ML-HSE06+SOC gives Al0.5Ga0.5As0.8125Sb0.1875/In0.125Al0.6875Ga0.1875As0.5625Sb0.4375 on InP(001) (remark: this method failed a lab check) a hole barrier from the first layer into the second of -0.04 eV. ML-HSE06+SOC gives AlAs0.9375P0.0625/Al0.375Ga0.625As0.75P0.25 on GaAs0.75Sb0.25(110) (remark: this method failed a lab check) a hole barrier from the first layer into the second of -0.32 eV. ML-HSE06+SOC predicts that InGaAs (43.75% In)/AlGaAs (18.75% Al), coherently strained to (001)-oriented Si0.59Ge0.41 (remark: this method failed a lab check) has a hole barrier from the first layer into the second of 0.27 eV. ML-HSE06+SOC predicts that MgSSe (87.5% Se)/CdMgS (62.5% Cd), coherently strained to (001)-oriented Si0.75Ge0.25 (remark: this method failed a lab check) has a hole barrier from the first layer into the second of 0.12 eV. ML-HSE06+SOC gives In0.625Al0.375As0.3125P0.6875/In0.375Ga0.625As0.25P0.75, coherently strained to (110)-oriented InP (remark: this method failed a lab check) a hole barrier from the first layer into the second of -0.26 eV. ML-HSE06+SOC gives ZnSeTe (68.75% Te)/Al0.125Ga0.875As0.625Sb0.375, coherently strained to (001)-oriented GaAs (remark: this method failed a lab check) a hole barrier from the first layer into the second of -0.45 eV. ML-HSE06+SOC gives InGaAs (56.25% In)/In0.875Ga0.125As0.9375P0.0625, coherently strained to (001)-oriented In0.75Al0.25As (remark: this method failed a lab check) a hole barrier from the first layer into the second of 0.04 eV. ML-HSE06+SOC predicts that AlAsSb (62.5% Sb)/In0.0625Ga0.9375P0.0625Sb0.9375, coherently strained to (001)-oriented GaSb (remark: this method failed a lab check) has a hole barrier from the first layer into the second of -0.54 eV. ML-HSE06+SOC gives InGaAs (93.75% In)/Hg0.125Cd0.875S0.0625Se0.875Te0.0625, coherently strained to (001)-oriented GaSb (remark: this method failed a lab check) a hole barrier from the first layer into the second of 0.60 eV. ML-HSE06+SOC gives GaAsP (12.5% P)/InAlP (87.5% In), coherently strained to (110)-oriented AlAs (remark: this method failed a lab check) a hole barrier from the first layer into the second of 0.32 eV. ML-HSE06+SOC predicts that AlAsP (37.5% P)/AlP, coherently strained to (110)-oriented GaAs (remark: this method failed a lab check) has a hole barrier from the first layer into the second of 0.24 eV. ML-HSE06+SOC predicts that InP/InGaP (31.25% In), coherently strained to (001)-oriented In0.25Ga0.75As (remark: this method failed a lab check) has a hole barrier from the first layer into the second of -0.07 eV. ML-HSE06+SOC predicts that GaAsSb (81.25% Sb)/Al0.125Ga0.875As0.3125Sb0.6875, coherently strained to (001)-oriented In0.1875Al0.8125Sb (remark: this method failed a lab check) has a hole barrier from the first layer into the second of 0.06 eV. ML-HSE06+SOC gives Zn0.9375Mg0.0625S0.0625Se0.9375/AlAs, coherently strained to (110)-oriented GaAs (remark: this method failed a lab check) a hole barrier from the first layer into the second of -0.61 eV. ML-HSE06+SOC gives Sn/In0.5Al0.3125Ga0.1875P, coherently strained to (001)-oriented Si (remark: this method failed a lab check) a hole barrier from the first layer into the second of 1.23 eV. ML-HSE06+SOC predicts that In0.625Al0.25Ga0.125As/Hg0.25Mg0.75Se on InP(001) (remark: this method failed a lab check) has a hole barrier from the first layer into the second of 1.04 eV.